Estimates for ideal, clean interfaces

ML-estimated r2SCAN+rVV10 run on tetragonal Y₂BiO₂(001) with an orthorhombic scandium digermanide (021) overlayer finished: W_sep = 2.52 J m⁻²
ML-estimated r2SCAN+rVV10 run on P6/mmm LaCu2(0001) on R-3m Ba3V2O8(0001) (remark: this method failed a lab check: work of separation) finished: W_sep = 0.52 J m⁻²
ML-estimated r2SCAN+rVV10 run on α-Pt₂Si(101) with a hexagonal niobium gallium carbide (0001) overlayer finished: W_sep = 4.37 J m⁻²
ML-estimated r2SCAN+rVV10 run on Fm-3m ThN(100) on Fm-3m Cs2SnCl6(111) (remark: this method failed a lab check: work of separation) finished: W_sep = 1.94 J m⁻²
ML-estimated r2SCAN+rVV10 run on Pnma NiGe(101) on Pnma Ni2Ge(100) finished: W_sep = 3 J m⁻²
ML-estimated r2SCAN+rVV10 run on hexagonal InGaO₃(101̄2) with a hexagonal niobium nitride (101̄2) overlayer (remark: this method failed a lab check: work of separation) finished: W_sep = 3.43 J m⁻²
ML-estimated r2SCAN+rVV10 run on iridium(001) on a rhombohedral perovskite-type lanthanum aluminate (101̄0) substrate (remark: this method failed a lab check: a work of adhesion's change between two substrates) finished: W_sep = 1.42 J m⁻²
ML-estimated r2SCAN+rVV10 run on orthorhombic Ru₄Si₃(010) with a hexagonal Ta₅N₆(0001) overlayer finished: W_sep = 3.16 J m⁻²
ML-estimated r2SCAN+rVV10 run on rock-salt lanthanum bismuthide (100) with a tetragonal pentatungsten trisilicide (110) overlayer finished: W_sep = 1.92 J m⁻²
ML-estimated r2SCAN+rVV10 run on tetragonal TiAlN₂(110) [rock salt (100)] with a tetragonal titanium aluminide (101) overlayer finished: W_sep = 1.88 J m⁻²
ML-estimated r2SCAN+rVV10 run on I4/mmm Ba4Sb2O(001) on Pna21 MgGeN2(010) finished: W_sep = 0.91 J m⁻²
ML-estimated r2SCAN+rVV10 run on orthorhombic Zr₂Se(010) with a delafossite PtCoO₂(0001) overlayer finished: W_sep = 5.71 J m⁻²
ML-estimated r2SCAN+rVV10 run on orthorhombic platinum monogermanide (101) with a hexagonal pentatitanium trisilicide (101̄1) overlayer finished: W_sep = 3.73 J m⁻²
ML-estimated r2SCAN+rVV10 run on tetragonal barium trisulfide (101) with an orthorhombic lead bromide (001) overlayer finished: W_sep = 0.5 J m⁻²
ML-estimated r2SCAN+rVV10 run on hcp erbium(0001) with a titanium disilicide (010) (Fddd) overlayer finished: W_sep = 3.07 J m⁻²
ML-estimated r2SCAN+rVV10 run on cubic zinc ferrite (100) with a chalcopyrite copper aluminum ditelluride (001) overlayer finished: W_sep = 2.12 J m⁻²